Surrogate-model predictions

monoclinic ZrO2, Li interstitial with a single Co interstitial as its nearest neighbour by ML-estimated HSE06 (remark: shallow levels aren't counted) -> ε(+3/+2) measured down from the conduction band edge 2.75 eV